This document contains no calculations or measurements, only machine-learned estimates of what each named method would give. Some random noise has been added.

Entry for a defect pair in zinc-blende GaP with O occupying one P site next to the C interstitial: estimated HSE06 neutral-state binding energy = 2.87 eV.
Within the estimated r2SCAN+rVV10 approximation, the work of separation for NiAl(110) deposited over Mn at 8.9 atoms per nm² on α-MoB-type WB(110) (remark: this method has passed no lab check, and failed one on pairs that react) takes the value 4.00 J/m2.
Estimated r2SCAN predicts the relaxed work of separation (impurity left on the energetically preferred surface) for an interface holding a sheet density of 5.2e14 O atoms per cm² between Sn(100) and V-ended V2AlC(0001) (211 MAX structure) (remark: not checked against measurements) to be about 1.4 J/m2.
According to estimated HSE06, the defect-pair binding energy for a pair of adjacent defects in bulk 2H-WSe2 comprising an extra Al atom between lattice sites and the Se monovacancy (remark: all defects neutral) equals 2.67 eV.
